Estimated by a model fitted to DFT

compound & theory & remark & result \\
\hline
I41/a SrZnF4 (001)/R-3c LaAlO3 (01-12) interface & ML-estimated r2SCAN+rVV10 & - & ideal work of separation (W_sep) 1.31 J/m² \\
Pm-3m TbZn (111)/P63/mmc MgMoN2 (0001) interface & ML-estimated r2SCAN+rVV10 & this method failed a lab check: work of separation & ideal work of separation (W_sep) 2.94 J/m² \\
Pmmn Ag3Sn (100)/Pnnm Ti2Se (010) interface & ML-estimated r2SCAN+rVV10 & - & ideal work of separation (W_sep) 1.99 J/m² \\
Fddd Ag2SO4 (011)/Fd-3m Ge (100) interface & ML-estimated r2SCAN+rVV10 & - & ideal work of separation (W_sep) 1.1 J/m² \\
F-43m Li2AgSb (100)/P-4m2 CdZnTe2 (100) [zincblende (110)] interface & ML-estimated r2SCAN+rVV10 & - & ideal work of separation (W_sep) 0.73 J/m² \\
V(110) on ZnWO4(010) (wolframite structure) & ML-estimated r2SCAN+rVV10 & this method failed a lab check: a work of adhesion's change between two substrates & separation work 2.7 J/m² \\
Fm-3m Cu (111)/P213 PdGa (100) interface & ML-estimated r2SCAN+rVV10 & - & ideal work of separation (W_sep) 2.68 J/m² \\
Fd-3m TiW(110) [bcc (110)] on I41md TaP(001) & ML-estimated r2SCAN+rVV10 & - & ideal work of separation (W_sep) 4.83 J/m² \\
Pm-3m ErMg (111)/Pnnm PtGe2 (101) interface & ML-estimated r2SCAN+rVV10 & - & ideal work of separation (W_sep) 3.11 J/m² \\
P63/mmc Ti2GaN(0001) on Cmcm TiSi2(010) & ML-estimated r2SCAN+rVV10 & - & ideal work of separation (W_sep) 5.2 J/m² \\
I4/mmm In (101)/P-3m1 SrMg2As2 (10-11) interface & ML-estimated r2SCAN+rVV10 & this method failed a lab check: work of separation & ideal work of separation (W_sep) 0.7 J/m² \\
Fm-3m TaN (100)/Pnma LaAsTe (101) interface & ML-estimated r2SCAN+rVV10 & this method failed a lab check: work of separation & ideal work of separation (W_sep) 1.03 J/m² \\
P-6m2 WN (10-10)/Cmc21 WP2 (111) interface & ML-estimated r2SCAN+rVV10 & - & ideal work of separation (W_sep) 1.68 J/m² \\
Fm-3m NdSb (100)/Im-3m W (110) interface & ML-estimated r2SCAN+rVV10 & - & ideal work of separation (W_sep) 2.49 J/m² \\
P63/mmc Sr (10-11)/P-3m1 SrMg2As2 (0001) interface & ML-estimated r2SCAN+rVV10 & this method failed a lab check: work of separation & ideal work of separation (W_sep) 0.82 J/m² \\
Im-3m V (100)/Cmcm TaB (111) interface & ML-estimated r2SCAN+rVV10 & - & ideal work of separation (W_sep) 4.97 J/m² \\
I4/mmm TiAl3 (112)/Fm-3m Pd (110) interface & ML-estimated r2SCAN+rVV10 & - & ideal work of separation (W_sep) 4.33 J/m² \\
Pm-3m NdCd (110)/P213 RhSi (110) interface & ML-estimated r2SCAN+rVV10 & - & ideal work of separation (W_sep) 2.69 J/m² \\
R-3m PtCoO2 (0001)/P63/mmc MoSe2 (0001) interface & ML-estimated r2SCAN+rVV10 & this method failed a lab check: work of separation & ideal work of separation (W_sep) 2.38 J/m² \\
Fm-3m Pt(111) on P63/mmc WS2(0001) & ML-estimated r2SCAN+rVV10 & this method failed a lab check: work of separation & ideal work of separation (W_sep) 1 J/m² \\
Pm-3m Fe4N (111)/I4/mcm Zr2Ni (110) interface & ML-estimated r2SCAN+rVV10 & - & ideal work of separation (W_sep) 4.57 J/m² \\
P63/m Ti3Se4(10-10) on P21/c MoO2(10-1) & ML-estimated r2SCAN+rVV10 & - & ideal work of separation (W_sep) 1.73 J/m² \\
P6222 NbSi2 (10-11)/P-3m1 PtTe2 (0001) interface & ML-estimated r2SCAN+rVV10 & - & ideal work of separation (W_sep) 1.2 J/m² \\
I41/amd Zr9S2 (001)/Fm-3m HfC (100) interface & ML-estimated r2SCAN+rVV10 & - & ideal work of separation (W_sep) 2.69 J/m² \\
I4/mmm In (001)/P-62m TaN (10-11) interface & ML-estimated r2SCAN+rVV10 & - & ideal work of separation (W_sep) 1.6 J/m² \\
Cmc21 ZrGeTe4 (010)/I-42m Ag2ZnSnS4 (001) interface & ML-estimated r2SCAN+rVV10 & - & ideal work of separation (W_sep) 0.32 J/m² \\
La (111) on a NiSi (011) substrate & ML-estimated r2SCAN+rVV10 & this method has passed no lab check, and failed one on pairs that react & separation work 3.13 J/m² \\
P4/mmm MnPt (001)/C2/c NdB3O6 (10-1) interface & ML-estimated r2SCAN+rVV10 & this method failed a lab check: work of separation & ideal work of separation (W_sep) 1.09 J/m² \\
Pmmn Cu3Al (021)/P63/mmc Ta2GaC (0001) interface & ML-estimated r2SCAN+rVV10 & - & ideal work of separation (W_sep) 4.18 J/m² \\
Mo (110) on a SrF2 (110) substrate & ML-estimated r2SCAN+rVV10 & this method failed a lab check: a work of adhesion's change between two substrates & separation work 0.47 J/m² \\
Imma BaPbO3 (100)/Ima2 Ca2Al2O5 (010) interface & ML-estimated r2SCAN+rVV10 & - & ideal work of separation (W_sep) 1.79 J/m² \\
R-3m NaHF2 (01-12)/Fm-3m SrSe (100) interface & ML-estimated r2SCAN+rVV10 & - & ideal work of separation (W_sep) 0.43 J/m² \\